Values estimated by a neural network for materials that may not exist.

When RbGaPH (P3m1, No. 156) is calculated with ML-DFT (r2SCAN), the hole mass is 0.74 m_e. We ran ML-DFT (r2SCAN) on Mg₃BN₃ (magnesium boron nitride) (P4/mmm, No. 123) and found that its average linear thermal expansivity at T = 300 K is 11.5 ×10⁻⁶ K⁻¹. We ran ML-r2SCAN+rVV10 on BaMg₃Te₃Se (R3̄m, No. 166) and found that its hole mass is 0.74 m_e. We ran ML-r2SCAN with HSE06 band edges on AlN (101̄0) contacted by PdGa (remark: this method failed a lab check) and found that its n-type Schottky barrier height is 2.95 eV. We ran ML-r2SCAN+rVV10 on Rb₃Cs₂I₃Cl₂ (P4̄, No. 81) and found that its conduction-band effective mass is 0.39 m_e. We ran ML-DFT (r2SCAN) on titanium molybdenum nitride (Ti₅MoN₆) (C2/m, No. 12) and found that its shear modulus is 183 GPa. When amorphous P0.6Ti0.4O1.7 on monolayer MoS2 is calculated with ML-r2SCAN with hybrid band edges (remark: a learned potential made the glass; this method failed a lab check), the CBO (insulator relative to the semiconductor) is 1.18 eV. When CdS (101̄0) contacted by YGe is calculated with ML-DFT (r2SCAN), the interfacial energy σ is -1.46 J m-2. When the (1 3 0) surface of cobalt aluminum nitride (Co₃AlN) (Cmcm, No. 63) is calculated with an ML model of the study of adsorption in HSE06+D4 (starting from r2SCAN's structures), the ΔE_H* (HSE06+D4) is -0.74 eV. When a neutral P vacancy in NbCoP (Pnma) (P-rich) is calculated with ML-DFT (r2SCAN), the defect formation energy is 3.73 eV. We ran an ML model of a dielectric-dependent hybrid with spin–orbit coupling on the interface of Ba₀.₅Pb₀.₅Hf₀.₅Ti₀.₅O₃ with SrTi₀.₇₅Sn₀.₂₅O₃, strained to Sr₀.₅Ca₀.₅TiO₃ (001) (remark: this method failed a lab check) and found that its CBO (second layer relative to the first layer) is -0.39 eV. When amorphous Si₀.₇₉Sc₀.₂₁O₁.₀₄₈N₀.₅₆₄ is calculated with ML-DFT (r2SCAN) (remark: a learned potential made the glass), the ΔE_f is -2.33 eV atom⁻¹. When YRhPdIn (F-43m) is calculated with ML-DFT (r2SCAN), the E_f is -0.81 eV atom⁻¹. When amorphous Al₀.₇Sr₀.₃O₁.₁₂₁N₀.₁₅₃ is calculated with an ML model of a learned potential, the density ρ is 3.44 g/cm³. We ran ML-DFT (r2SCAN) on Na6Hf2TiBeO10 (I-4c2) and found that its lattice contribution to the thermal conductivity at 300 K (directional average, single isotope per element, r2SCAN + BTE) is 3.14 W/(m K). We ran ML-DFT (r2SCAN) on ZnCo2O4 (P2/m) and found that its bulk modulus is 179 GPa.